Bi2Te3O12 (I4) by ML-r²SCAN (remark: without LO-TO splitting) → highest-frequency Γ mode without LO–TO splitting 815 cm-1
YScTeO6 (P-31c) by ML-HSE (remark: without LO-TO splitting) → highest-frequency Γ mode without LO–TO splitting 741 cm-1
BaMgS2 (Pnma) by ML-r2SCAN+rVV10 (remark: without LO-TO splitting) → highest-frequency Γ mode without LO–TO splitting 395 cm-1
Nd2SiO4Se (Pbcm) by ML-r²SCAN (remark: without LO-TO splitting) → highest-frequency Γ mode without LO–TO splitting 975 cm-1